Output of a DFT surrogate for materials that may not exist:

Formula & Space group & Functional & Shear modulus [GPa] \\
\hline
Li2Zr3N4 & P63mc & ML-r²SCAN & 127 \\
Li3ScMnIn5Pd6 & R-3m & ML-r²SCAN & 32.5 \\
CrFe$_4$Co$_4$SnP$_3$ & Pmmn, orthorhombic & ML-r²SCAN & 86 \\
CaSr$_3$IrGa & P$\bar{6}$m2, hexagonal & ML-r²SCAN & 11.4 \\
NaBiOS & P4/nmm & ML-r²SCAN+rVV10 & 33.9 \\
Zr3Ta2Mn3Ga2Si10 & C2/m & ML-r²SCAN & 120 \\
PbTlF7 & P-1 & ML-r²SCAN & 19.8 \\
BaAgZnO$_3$ & Pmm2, orthorhombic & ML-r²SCAN & 31.1 \\
Y$_2$CuZn & P4/mmm, tetragonal & ML-r²SCAN & 36.8 \\
K$_2$Ta$_4$O$_{11}$ & C222$_1$, orthorhombic & ML-r²SCAN & 64 \\
Zr$_5$O & C2/m, monoclinic & ML-r²SCAN & 57 \\
Ba$_2$CaIn$_2$As$_4$ & P4$_2$/m, tetragonal & ML-r²SCAN+rVV10 & 23.1 \\